Estimates for ideal, clean interfaces

CoSi(100)/FeNi₃(111) stack
functional: ML-predicted r2SCAN+rVV10
ideal work of separation: 4.1 J/m2

Ca(111) bonded to Sr-terminated SrSnO₃(010) (orthorhombic perovskite type)
functional: ML-predicted r2SCAN+rVV10
remark: this method failed a lab check: a work of adhesion's change between two substrates
ideal work of separation: 1.2 J/m2

α-W(100)/W₅Si₃(100) stack
functional: ML-predicted r2SCAN+rVV10
ideal work of separation: 3.9 J/m2

KLaTe₂(112̄0)/Tb₂O₂Te(103) stack
functional: ML-predicted r2SCAN+rVV10
ideal work of separation: 0.6 J/m2

P42/mnm TaO2(110) on Fm-3m Rb2O(110)
functional: ML-predicted r2SCAN+rVV10
remark: this method failed a lab check: work of separation
ideal work of separation: 1.5 J/m2

Fm-3m Pt(111) on R-3m RbNdSe2(10-14)
functional: ML-predicted r2SCAN+rVV10
remark: this method failed a lab check: work of separation
ideal work of separation: 1.4 J/m2

LaMg₃(111)/Sc₂Si₂O₇(110) stack
functional: ML-predicted r2SCAN+rVV10
remark: this method failed a lab check: work of separation
ideal work of separation: 1.1 J/m2

ThIr₅(101̄0)/TaO₂(110) stack
functional: ML-predicted r2SCAN+rVV10
ideal work of separation: 2.7 J/m2

hexagonal C(0001)/trigonal SiO₂(101̄0) stack
functional: ML-predicted r2SCAN+rVV10
remark: this method failed a lab check: work of separation
ideal work of separation: 0.4 J/m2

PdAs₂(100)/SrMg(100) stack
functional: ML-predicted r2SCAN+rVV10
ideal work of separation: 2.4 J/m2

Hf(0001)/CuAu₃(100) stack
functional: ML-predicted r2SCAN+rVV10
ideal work of separation: 4.4 J/m2

Ag(110)/ScGe(001) stack
functional: ML-predicted r2SCAN+rVV10
ideal work of separation: 1.6 J/m2